## Zr4Fe4Sn7 (I4/mmm)
ML-r2SCAN results
interband ε2 (3 eV): 15.7

## Si8Ge4Ir3Rh6 (P4/mmm)
ML-r2SCAN results
interband ε2 (3 eV): 14.9

## HfPd5 (C2/m)
ML-r2SCAN results
interband ε2 (3 eV): 17.3

## BaPdZn2Si (Imm2)
ML-r2SCAN results
interband ε2 (3 eV): 9.4

## Ti4CAs3 (P63/mmc)
ML-r2SCAN results
interband ε2 (3 eV): 14.8

## CoRh4CuGa2 (P4/mmm)
ML-r2SCAN results
interband ε2 (3 eV): 14.9

## Mg3CrAl3Ge2 (P-62m)
ML-r2SCAN results
interband ε2 (3 eV): 25.9

## MoTc2Si (P42/n)
ML-r2SCAN results
interband ε2 (3 eV): 25.9

## Y6GeTe2S3 (C2/m)
ML-r2SCAN results
interband ε2 (3 eV): 6.12

## Sr2AgGa (Amm2)
ML-r2SCAN results
interband ε2 (3 eV): 5.11

## CaAgFe2 (P21/m)
ML-r2SCAN results
interband ε2 (3 eV): 9.5

## MnRuNiSn (F-43m)
ML-r2SCAN results
interband ε2 (3 eV): 12.6

## Sr6AgTe2PtO15 (R-3m)
ML-r2SCAN results
interband ε2 (3 eV): 0.704

## Cu4SbN10 (R3m)
ML-r2SCAN results
interband ε2 (3 eV): 5.26

## Ta6TiS2 (P-62m)
ML-r2SCAN results
interband ε2 (3 eV): 18.7

## Hf2Ru6Pt (C2/m)
ML-r2SCAN results
interband ε2 (3 eV): 23.2